These calculated values have been blurred a little, so none is exact

* rhombohedral LaAlO3 (R-3c), Mg on Al's site next to Sr on La's site: approximate HSE06 (remark: the host may rearrange around Mg_Al–Sr_La(+1)) donor level (0/+) above Ev 0.29 eV
* α-Al2O3, La_{Al}–Y_{Al} center: approximate HSE06 (remark: some electrons of La_Al–Y_Al(-2) may be the host's own) double acceptor level (2-/-) above Ev 8.11 eV
* wurtzite GaN, C_{Ga}–P_{N} center: approximate HSE06 (remark: C_Ga–P_N(+1) can rearrange into a lower defect; C_Ga–P_N can rearrange into a lower defect; at or just beyond a band edge in HSE06) donor level (0/+) above Ev 3.61 eV
* monoclinic HfO2 (P2_1/c), Ca_{Hf}–Ca_{Hf} center: approximate HSE06 (remark: the host may rearrange around Ca_Hf–Ca_Hf(-1); the host may rearrange around Ca_Hf–Ca_Hf(-2)) double acceptor level (2-/-) above Ev 0.81 eV